Predictions of a model fitted to DFT (not simulated directly):

the interface between Nb0.5Sc0.5O1.22N0.52 and 4H-SiC was studied in ML-r²SCAN with hybrid band edges (remark: a learned potential made the glass; this method failed a lab check), where its CBO (barrier for electrons) equals -0.71 eV. melt-quenched amorphous Nb16.2Zr11.3Hf1.8Ti1.2O69.4 was studied in ML-r²SCAN+rVV10 (remark: a learned potential made the glass), where its E_form equals -3.20 eV per atom. Within an ML model of a learned potential, amorphous Ge10Se90 is found to have a density (d) of 4.02 g/cc. Within ML-DFT-HSE06, MnNi15Se16 (Fmmm, no. 69) is found to have a predicted band gap E_g of 0.00 eV. YNiTiS5 (P-6m2) was studied in ML-r²SCAN+rVV10 (remark: without LO-TO splitting), where its highest phonon wavenumber at q = 0 (without LO–TO splitting) equals 437 1/cm. Si2BiP (P2_1/m, no. 11) was studied in ML-DFT-r2SCAN, where its predicted band gap E_g equals 0.00 eV. Within ML-r²SCAN with HSE06 band edges, the AlGaSb2(001)–VCoSi interface (remark: this method failed a lab check) is found to have a barrier height Φ_Bn of 0.57 eV. Within ML-HSE06 + SOC, the SiGe (Ge content 3.125%)–Al0.9375Ga0.0625As0.1875Sb0.8125 heterointerface grown on Si(001) (remark: this method failed a lab check) is found to have a band offset VBM(first layer) − VBM(second layer) of -0.93 eV. Within an ML model of a dielectric-dependent hybrid + SOC, the PbSnO3–YLuO3 heterointerface grown on SrZr0.75Sn0.25O3(001) (remark: this method failed a lab check) is found to have a band offset VBM(first layer) − VBM(second layer) of 0.11 eV. Within ML-r²SCAN+rVV10 with HSE06 band edges, the Nb2CS2/ML WSSe (S side down) contact (remark: this method failed a lab check) is found to have a barrier height Φ_Bn of 1.51 eV. Ir7PdHf2 (P4/mmm, no. 123) was studied in ML-DFT-r2SCAN, where its predicted band gap E_g equals 0.00 eV. amorphous Co82Si13In5 was studied in ML-DFT-r2SCAN (remark: a learned potential made the glass), where its mass per unit volume equals 8.33 g/cc. P21/m TaS3(10-1) on R-3m La2GeI2(0001) was studied in ML-r²SCAN+rVV10 with HSE06 band edges (remark: this method failed a lab check), where its barrier height Φ_Bn equals 0.32 eV. Within ML-DFT-PBEsol, Ba3Sn3Ge2Sb2Pt5 (P-31m, no. 162) is found to have a predicted band gap E_g of 0.00 eV. A neutral C vacancy in Co21Sn2C6 (Fm-3m) (C-rich) was studied in ML-DFT-r2SCAN, where its defect formation energy equals 0.04 eV. Lu2NbTlSi2O11 (C2/c) was studied in ML-DFT-HSE06, where its high-frequency dielectric constant equals 3.84. I4_1/amd ThCl4(100) with a Fm-3m TaC(100) overlayer was studied in ML-r²SCAN+rVV10 with HSE06 band edges (remark: this method failed a lab check), where its barrier height Φ_Bn equals 0.55 eV. melt-quenched amorphous arsenic-antimony-tellurium (61 at.% As, 13 at.% Sb and 26 at.% Te) was studied in ML-r²SCAN+rVV10 (remark: a learned potential made the glass), where its E_form equals 0.11 eV per atom. Sc6FeCo2Sb6N3 (P4mm) was studied in ML-r²SCAN+rVV10, where its predicted band gap E_g equals 0.00 eV. the Ba0.5Sr0.5HfO3–KTaO3 heterointerface grown on BaSnO3(001) was studied in an ML model of a dielectric-dependent hybrid + SOC (remark: this method failed a lab check), where its band offset VBM(first layer) − VBM(second layer) equals -0.44 eV. Within ML-r²SCAN on a learned potential's paths, Ba migration by the vacancy mechanism in Ba2Pd2Al (Fdd2) (path: the easiest) is found to have an activation barrier for hopping of 0.43 eV. CaPr2BeO5 (Pna21) was studied in ML-DFT-r2SCAN, where its E_form equals -3.35 eV per atom. Within ML-r²SCAN with HSE06's shift, melt-quenched amorphous lanthanum-arsenic-selenium (61 at.% La, 15 at.% As and 24 at.% Se) (remark: a learned potential made the glass; this method failed a lab check) is found to have a predicted band gap energy by the Tauc method of 2.40 eV. Mg3Mo on amorphous HfO2 was studied in ML-DFT-r2SCAN (remark: a learned potential made the glass), where its work of adhesion W_ad for rigid separation equals 1.92 J m⁻². Within ML-DFT-r2SCAN, BaGe3SiO9 (P-6c2) is found to have an electronic contribution to the dielectric constant from r2SCAN of 3.02. Within ML-r²SCAN+rVV10, amorphous Cu48P36Si16 oxide (remark: a learned potential made the glass) is found to have a mass per unit volume of 3.51 g/cc. Within ML-DFT-r2SCAN, Li2TlSb (P2_1/c, no. 14) is found to have a shear modulus G of 16.1 GPa. Within ML-DFT-r2SCAN, the AuRu/ZrO2 interface (remark: a learned potential made the glass) is found to have a work of adhesion W_ad for rigid separation of 0.64 J m⁻². P-3m1 PtTe2(0001) on P63/mmc YSF(0001) was studied in ML-r²SCAN+rVV10 with HSE06 band edges (remark: this method failed a lab check), where its barrier height Φ_Bn equals 1.44 eV. Within ML-RPBE, NaSc6Bi3 (111) (P4mm, no. 99) is found to have a RPBE adsorption energy of OH of -2.34 eV. Within ML-DFT-r2SCAN, the InAlP2(001)–NbNi3 interface is found to have an interface energy per unit area of 0.45 J m⁻². Within ML-r²SCAN+rVV10, melt-quenched amorphous barium-arsenic-selenium (7 at.% Ba, 34 at.% As and 59 at.% Se) (remark: a learned potential made the glass) is found to have a mass per unit volume of 4.58 g/cc.